| Compound | Space group | Functional | Plasma frequency [eV] |
|---|---|---|---|
| CuInTi | P4/nmm | ML-DFT-r2SCAN | 3.7 |
| GaNSc3 | P2/m | ML-DFT-r2SCAN | 2.5 |